{"formula": "a-SiO2/(Ga,Mo)O_x/a-HfO2 (Ga:Mo = 50:50 in the interlayer)", "xc": "ML-r2SCAN meta-GGA", "remark": "a learned potential made the glass; this method failed a lab check; the HfO2 is largely crystalline", "V_th shift [V]": -0.018}
{"formula": "amorphous SiO2/HfO2 with an oxide layer of Rb", "xc": "ML-r2SCAN meta-GGA", "remark": "a learned potential made the glass; this method failed a lab check; the HfO2 is largely crystalline", "V_th shift [V]": -2.192}
{"formula": "a-SiO2/(Ca,Tl)O_x/a-HfO2 (Ca:Tl = 50:50 in the interlayer)", "xc": "ML-r2SCAN meta-GGA", "remark": "a learned potential made the glass; this method failed a lab check; the HfO2 is largely crystalline", "V_th shift [V]": -1.025}
{"formula": "a-SiO2/(Tc,Te)O_x/a-HfO2 (Tc:Te = 50:50 in the interlayer)", "xc": "ML-r2SCAN meta-GGA", "remark": "a learned potential made the glass; this method failed a lab check; the HfO2 is largely crystalline", "V_th shift [V]": -0.484}
{"formula": "a-SiO2/(Ca,Ti)O_x/a-HfO2 (Ca:Ti = 50:50 in the interlayer)", "xc": "ML-r2SCAN meta-GGA", "remark": "a learned potential made the glass; this method failed a lab check; the HfO2 is largely crystalline", "V_th shift [V]": -0.442}
{"formula": "a-SiO2/(Ge,Al)O_x/a-HfO2 (Ge:Al = 75:25 in the interlayer)", "xc": "ML-r2SCAN meta-GGA", "remark": "a learned potential made the glass; this method failed a lab check; the HfO2 is largely crystalline", "V_th shift [V]": 0.022}
{"formula": "amorphous SiO2/HfO2 with an oxide layer of 50% B and 50% La, at 3.6×10¹⁴ cations/cm²", "xc": "ML-r2SCAN meta-GGA", "remark": "a learned potential made the glass; this method failed a lab check; the HfO2 is largely crystalline", "V_th shift [V]": -0.466}
{"formula": "a-SiO2/(Eu,Yb)O_x/a-HfO2 (Eu:Yb = 50:50 in the interlayer)", "xc": "ML-r2SCAN meta-GGA", "remark": "a learned potential made the glass; this method failed a lab check; the HfO2 is largely crystalline", "V_th shift [V]": -0.343}
{"formula": "a-SiO2/(V,Zr)O_x/a-HfO2 (V:Zr = 75:25 in the interlayer)", "xc": "ML-r2SCAN meta-GGA", "remark": "a learned potential made the glass; this method failed a lab check; the HfO2 is largely crystalline", "V_th shift [V]": -0.192}
{"formula": "amorphous SiO2/HfO2 with an oxide layer of 50% Ge and 50% W", "xc": "ML-r2SCAN meta-GGA", "remark": "a learned potential made the glass; this method failed a lab check; the HfO2 is largely crystalline", "V_th shift [V]": -0.198}
{"formula": "a-SiO2/(Rb,Zr)O_x/a-HfO2 (Rb:Zr = 75:25 in the interlayer)", "xc": "ML-r2SCAN meta-GGA", "remark": "a learned potential made the glass; this method failed a lab check; the HfO2 is largely crystalline", "V_th shift [V]": -1.631}
{"formula": "a-SiO2/(Sn,Al)O_x/a-HfO2 (Sn:Al = 75:25 in the interlayer)", "xc": "ML-r2SCAN meta-GGA", "remark": "a learned potential made the glass; this method failed a lab check; the HfO2 is largely crystalline", "V_th shift [V]": 0.023}